A fitted model's guesses for real and hypothetical materials (not calculations):

Crystal	Space group	Theory	Remark	Result
tetragonal Fe<sub>6</sub>Cu<sub>2</sub>Pt<sub>4</sub>Rh<sub>3</sub>Au<sub>2</sub>	#99	ML-r²SCAN	-	reflectance at a wavelength of 450 nm 59.8 %
La6CSb2	Fm-3m	ML-r2SCAN+rVV10	-	magnetization M 0.124 Bohr magnetons per atom
orthorhombic Zr<sub>3</sub>Ir<sub>4</sub>Cu<sub>2</sub> intermetallic	#31	ML-r²SCAN	-	mean imaginary part of the interband dielectric function from 800 to 2500 nm 37.8
orthorhombic barium oxide Ba<sub>2</sub>O<sub>3</sub>	#62	ML-r²SCAN	-	elastic modulus c<sub>66</sub> 32.0 GPa
Ta4AlC2As	P-6m2	ML-r²SCAN	-	reflectance at a wavelength of 450 nm 47.5 %
DyRhBi	F-43m	ML-r²SCAN	-	lattice vibrational free energy at 200 K -15.8 meV atom⁻¹
trigonal cesium silver magnesium chloride Cs<sub>3</sub>AgMg<sub>2</sub>Cl<sub>8</sub>	#164	ML-r2SCAN with spin–orbit coupling	-	magnitude of the valence-band spin splitting 0.00 meV
monoclinic Cu(NH<sub>3</sub>)<sub>2</sub>I	#15	ML-r2SCAN and r2SCAN+rVV10	-	highest longitudinal-optic (LO) polar mode frequency 3484 cm-1
hexagonal titanium germanide TiGe	#186	ML-r²SCAN	-	reflectance at a wavelength of 450 nm 45.9 %
monoclinic calcium gold fluoride CaAu<sub>2</sub>F<sub>8</sub>	#14	ML-r²SCAN	-	lattice vibrational free energy at 200 K 30.7 meV atom⁻¹
trigonal Hg<sub>3</sub>ZrS<sub>2</sub>F<sub>6</sub>	#164	ML-r²SCAN	-	lattice vibrational free energy at 298 K -19 meV atom⁻¹
monoclinic Bi<sub>7</sub>TiP<sub>24</sub>Se<sub>48</sub>	#8	ML-r2SCAN+rVV10	-	cohesive energy of the solid 3.11 eV atom⁻¹
monoclinic Cu<sub>3</sub>(OH)<sub>2</sub>F<sub>4</sub>	#14	ML-r²SCAN	-	ΔE to next CB (same spin) 0.01 eV
cubic ZrPd<sub>2</sub>Zn intermetallic	#225	ML-r²SCAN	-	imaginary part of the interband dielectric function at 0.75 eV 49.7
amorphous Mg84Li12Al4 oxide	-	ML-r2SCAN+rVV10	a learned potential made the glass	average number of nearest neighbors per cation 4.49
orthorhombic magnesium manganese vanadium oxide Mg<sub>2</sub>MnVO<sub>4</sub>	#51	ML-r2SCAN+U	-	magnetization M 0.001 Bohr magnetons per atom